Output of a DFT surrogate for real and hypothetical materials (not calculations)

We ran ML-r²SCAN+rVV10 on Mn2GeS4 (Pnma) and found that its mean linear CTE at room temperature is 11 10⁻⁶/K.
When Pd₇ZnP₂Te₂ (R3m) is calculated with ML-r²SCAN, quasi-harmonic to first order, the r2SCAN-calculated average linear thermal expansivity at room temperature is 12 10⁻⁶/K.
We ran ML-r2SCAN meta-GGA on Y₈P₃NS₃ (R-3m) and found that its mean linear CTE at room temperature is 10 10⁻⁶/K.
We ran ML-r²SCAN, quasi-harmonic to first order on Ca₃Ga₇Cu₄Bi₂ intermetallic (Amm2) and found that its r2SCAN-calculated average linear thermal expansivity at room temperature is 19 10⁻⁶/K.
When Mn₂Fe₃Cu₄ intermetallic (P-3m1) is calculated with ML-r²SCAN, quasi-harmonic to first order, the r2SCAN-calculated average linear thermal expansivity at room temperature is 14 10⁻⁶/K.
When Ti₃Mn₂NiSb₃ (titanium manganese nickel antimonide) (Imm2) is calculated with ML-r²SCAN, quasi-harmonic to first order, the r2SCAN-calculated average linear thermal expansivity at room temperature is 11 10⁻⁶/K.
We ran ML-r2SCAN meta-GGA on SePt₃ (Pm-3m) and found that its mean linear CTE at room temperature is 11 10⁻⁶/K.
We ran ML-r²SCAN+rVV10, quasi-harmonic to first order on Ba₂MgSb₈Te₃Se₆ (P-3c1) and found that its r2SCAN-calculated average linear thermal expansivity at room temperature is 15 10⁻⁶/K.
When Be₂ZrTiO₆ (beryllium zirconium titanium oxide) (Fm-3m) is calculated with ML-r2SCAN meta-GGA, the mean linear CTE at room temperature is 6 10⁻⁶/K.
When RhF3 (R-3c) is calculated with ML-r²SCAN, quasi-harmonic to first order, the r2SCAN-calculated average linear thermal expansivity at room temperature is 11 10⁻⁶/K.
When CdIn₂SnO₆ (cadmium indium tin oxide) (R3) is calculated with ML-r²SCAN, quasi-harmonic to first order, the r2SCAN-calculated average linear thermal expansivity at room temperature is 7 10⁻⁶/K.
When CZGSe (I-42m) is calculated with ML-r2SCAN meta-GGA, the mean linear CTE at room temperature is 10 10⁻⁶/K.
When CsB₂N₁₂ (P6/m) is calculated with ML-r²SCAN, quasi-harmonic to first order, the r2SCAN-calculated average linear thermal expansivity at room temperature is 30 10⁻⁶/K.
We ran ML-r²SCAN, quasi-harmonic to first order on Ca₃CdNi₈P₈ (calcium cadmium nickel phosphide) (P3m1) and found that its r2SCAN-calculated average linear thermal expansivity at room temperature is 14 10⁻⁶/K.
We ran ML-r2SCAN meta-GGA on Na₂LiCe₆N₉ (sodium lithium cerium nitride) (P-1) and found that its mean linear CTE at room temperature is 12 10⁻⁶/K.
When ScZn₁₁GaSnW₈ (F-43m) is calculated with ML-r²SCAN, quasi-harmonic to first order, the r2SCAN-calculated average linear thermal expansivity at room temperature is 9 10⁻⁶/K.
We ran ML-r²SCAN, quasi-harmonic to first order on OsTc₂O₈ (osmium technetium oxide) (P-3m1) and found that its r2SCAN-calculated average linear thermal expansivity at room temperature is 9 10⁻⁶/K.
When La₃Ce₅Y₂As₅O₁₀ (P-1) is calculated with ML-r²SCAN, quasi-harmonic to first order, the r2SCAN-calculated average linear thermal expansivity at room temperature is 10 10⁻⁶/K.
We ran ML-r²SCAN, quasi-harmonic to first order on Ba2EuSbO6 (Fm-3m) and found that its r2SCAN-calculated average linear thermal expansivity at room temperature is 9 10⁻⁶/K.
We ran ML-r²SCAN, quasi-harmonic to first order on Ta₃Ge₂ (tantalum germanide) (P4/mbm) and found that its r2SCAN-calculated average linear thermal expansivity at room temperature is 8 10⁻⁶/K.
We ran ML-r²SCAN, quasi-harmonic to first order on La2Cu2V (I-42m) and found that its r2SCAN-calculated average linear thermal expansivity at room temperature is 12 10⁻⁶/K.
We ran ML-r²SCAN, quasi-harmonic to first order on Na₄MgWO₆ (sodium magnesium tungsten oxide) (Pmmm) and found that its r2SCAN-calculated average linear thermal expansivity at room temperature is 19 10⁻⁶/K.
We ran ML-r²SCAN+rVV10, quasi-harmonic to first order on Al(SeH)Se (Pca2₁) and found that its r2SCAN-calculated average linear thermal expansivity at room temperature is 17 10⁻⁶/K.
When Ru₄SeS₇ (P-1) is calculated with ML-r²SCAN, quasi-harmonic to first order, the r2SCAN-calculated average linear thermal expansivity at room temperature is 7 10⁻⁶/K.